ML estimates for known or invented materials (not calculations)

When melt-quenched amorphous lanthanum zirconium silicon oxide (Zr/(La+Zr+Si) = 0.34, Si/(La+Zr+Si) = 0.14) is calculated with ML-r²SCAN (remark: a learned potential made the glass), the zero-frequency dielectric constant is 21.9.
We ran ML-r²SCAN on melt-quenched amorphous S-Ge-Se-Sb (36 at.% Ge, 9 at.% Se and 5 at.% Sb, balance S) (remark: a learned potential made the glass) and found that its zero-frequency dielectric constant is 11.8.
When amorphous Nb44Bi43Mo13 oxide is calculated with ML-r²SCAN (remark: a learned potential made the glass), the zero-frequency dielectric constant is 26.5.
When melt-quenched amorphous germanium zirconium oxide (Ge₀.₅₁Zr₀.₄₉O₂) is calculated with ML-r²SCAN (remark: a learned potential made the glass), the zero-frequency dielectric constant is 13.5.